Properties predicted by machine learning (not first-principles results):

Calculations on an orthorhombic platinum silicide (100) contact on monoclinic yttrium tantalate (010) with ML-r2SCAN+rVV10 with HSE06 band edges (remark: this method failed a lab check) yield an electron Schottky barrier of 0.93 eV.
Calculations on amorphous Pr0.7Al0.3O1.5 on Ga2AsP with ML-r2SCAN with hybrid band edges (remark: a learned potential made the glass; this method failed a lab check; 4f levels left out) yield a conduction band offset (Pr0.7Al0.3O1.5 relative to Ga2AsP) of 1.65 eV.